Estimates, from a fitted model

For each compound: ML-estimated volume per atom [Å³]; ML-estimated melting point [K]
Sr4Ca3Cl2O8 is 16.79 1760
Cs3Cr11H9N3 is 13.37 1037
As3Cl12Lu2Rb3S6 is 28.1 607
CsHoTe2 is 38.5 1605
rubidium strontium fluoride is 20.1 1373
Sr3Sb2CuO is 26.7 1443
SrCuOF is 15.02 1466
ZnH4P2O8 is 10.05 716
Hg2Sb2O7 is 12.93 1294
TlPF4 is 17.66 434
SrSe5 (strontium selenide) is 28.2 763
AsRu2 is 14.13 1643
BiTe0.85BrO0.15 is 32.0 727
CsAs10 is 27.7 801
Li2CuAs is 14.40 1223
CoSb2Cl2O3 is 18.91 855
K3BiP2O8 is 15.29 1184
NaH4Si3BrO4 is 14.91 598
SrLiLaO3 (strontium lithium lanthanum oxide) is 14.63 1920
Cs2Zn2S3 (cesium zinc sulfide) is 28.3 1246
Ba2LiBeB3O8 [P2_1/c] is 11.95 1411
LuBiO3 is 14.73 1710
Eu2Ga3Co intermetallic is 20.7 1170
K3CuO4F3 is 15.37 787
K4Sb2Cl3O9F7 is 17.14 525
ZrS2Cl12 is 28.1 378
Pb2Si2Te5 is 31.9 885
Pr4Se3NCl3 [P6_3mc] is 24.7 1436
Si2N0.4P0.6Cl5 is 27.9 333
La0.33Y0.67FeAsO is 16.34 1798
Cs3H6C2PO8 is 14.69 639
BaBi3Si2HO9 is 14.12 1303